| Crystal | Symmetry | Case | Theory | Remark | Result |
|---|---|---|---|---|---|
| CrCuOBr2 | P4/nmm | (001) surface | ML-r2SCAN | - | specific surface energy 0.05 J/m² |
| interface of Al0.9375Ga0.0625As0.4375Sb0.5625 with In0.75Al0.25As0.6875P0.3125 on CdSe(001) | - | - | ML-HSE06 + SOC | this method failed a lab check | CBO (In0.75Al0.25As0.6875P0.3125 relative to Al0.9375Ga0.0625As0.4375Sb0.5625) -0.67 eV |
| Zr3Fe14Zn | P-62m | (10-10) surface | ML-r2SCAN | - | specific surface energy 2.18 J/m² |
| Cs3CdY3Te7 | R3m | (11-20) surface | ML-r2SCAN+rVV10 | - | E_vac − E_VBM 4.33 eV |
| Cs2SnAlF6 | Fm-3m, cubic | - | ML-HSE06 | - | estimated band gap Eg 0.27 eV |
| a-Hf-Sc-W-Al-O-N (cation ratio Hf:Sc:W:Al = 53:29:10:8, N/(N+O) = 0.22) | - | - | ML-r2SCAN+rVV10 | a learned potential made the glass | formation energy per atom (E_form) -3.11 eV atom⁻¹ |
| BiAl7N8 | Cm, monoclinic | C_{N} defect | ML-r2SCAN with HSE06 band edges | further charges may be stable | (1+/0) defect level above the top of the valence band 0.26 eV |
| Al2Te3 | Cc, monoclinic | Ti_{Te} defect | ML-r2SCAN with HSE06 band edges | further charges may be stable | (0/1−) defect level above the top of the valence band 1.08 eV |
| a-In–As–Se–S (17 at.% In, 35 at.% As, 37 at.% Se and 11 at.% S) | - | - | ML-r2SCAN+rVV10 | a learned potential made the glass | formation energy per atom (E_form) -0.23 eV atom⁻¹ |
| CaY2O4(001) surface | Pnma, orthorhombic | - | an ML model of the study of adsorption in HSE06+D4 (starting from r2SCAN's structures) | - | ΔE_F* (HSE06+D4) 0.63 eV |
| Mn5Sn7 | I4mm, tetragonal | - | ML-r2SCAN | - | estimated band gap Eg 0.00 eV |
| MnCdP7 | P1, triclinic | - | ML-r2SCAN | - | electronic contribution to the dielectric constant 16.9 |
| a-Hf-Si-La-O-N (cation ratio Hf:Si:La = 56:26:18, N/(N+O) = 0.2) | - | - | ML-r2SCAN+rVV10 | a learned potential made the glass | tensile modulus 119 GPa |
| eulytite-type Bi4Ge3O12 | - | Pb_{Bi} defect, in the growth that favours it most | ML-r2SCAN with HSE06 band edges | further charges may be stable | E_form (EF at midgap) 0.06 eV |
| amorphous SiO2/HfO2 stack with an oxide layer whose cations are 75% strontium and 25% titanium | - | - | ML-r2SCAN | a learned potential made the glass; this method failed a lab check; the HfO2 is largely crystalline | ΔVth -0.921 V |
| SrPtGe | P213, cubic | Pt–Ge antisite pair, charge: 0 | ML-r2SCAN | - | close anti-site pair energy 2.08 eV |
| Hf2ZrSn2GeF18 | P1 | - | ML-HSE06 | - | electronic contribution to the dielectric constant 2.53 |
| Nb7W3 | P63mc, hexagonal | - | ML-r2SCAN | - | bulk modulus B0 210 GPa |
| Ag2Be13Te14 | P2221, orthorhombic | - | ML-r2SCAN+rVV10 | - | G 35.9 GPa |
| KBaHgSb | P4/nmm, tetragonal | Ba–K antisite pair, charge: 0 | ML-r2SCAN+rVV10 | - | close anti-site pair energy 0.13 eV |
| GaSb (110) [F-43m]/PdGe (111) [Pnma] interface | - | - | ML-r2SCAN+rVV10 | this method failed a lab check | ideal work of separation (W_sep) 1.44 J/m² |
| ZrNbMo2 | P4/mmm | - | ML-r2SCAN | - | estimated band gap Eg 0.00 eV |
| interface of LaSc0.5Al0.5O3 with LaScO3 on SrHfO3(001) | - | - | an ML model of a dielectric-dependent hybrid + SOC | this method failed a lab check | VBO (LaAl0.5Sc0.5O3 relative to LaScO3) 0.03 eV |
| La2Zr2O7 | C2/m, monoclinic | Hf_{Zr} defect | ML-DD-RSH-CAM | further charges may be stable | (0/1−) defect level above the top of the valence band 6.90 eV |
| a-TeTaZrLaOx (Te:Ta:Zr:La = 73:14:9:4) | - | - | ML-r2SCAN | a learned potential made the glass | total dielectric constant (electronic + ionic) 21.6 |
| monolayer ZrSe2 on Fe(110) | - | - | ML-r2SCAN+rVV10 with HSE06 band edges | this method failed a lab check | n-SBH 0.31 eV |
| AgBiCd2 | Fm-3m, cubic | - | ML-r2SCAN | - | G 8.8 GPa |
| CoAl (110) in contact with TiSi-terminated Mn5Si3-structured Ti5Si3 (10−11) | - | - | ML-r2SCAN+rVV10 | this method failed a lab check | separation work 3.41 J/m² |
| SrSi2 | Cmcm, orthorhombic | - | ML-r2SCAN | - | G 33.9 GPa |
| Mg2PbGeP4 | I-4, tetragonal | - | ML-r2SCAN | - | estimated band gap Eg 1.23 eV |
| AcHCl2 | P63/mmc | - | ML-r2SCAN+rVV10 | - | isotopically pure average lattice thermal conductivity at 300 K (r2SCAN, BTE) 5.9 W/m·K |
| amorphous aluminum sodium titanium oxide (Na/(Al+Na+Ti) = 0.14, Ti/(Al+Na+Ti) = 0.1) | - | - | ML-r2SCAN | a learned potential made the glass | total dielectric constant (electronic + ionic) 9.2 |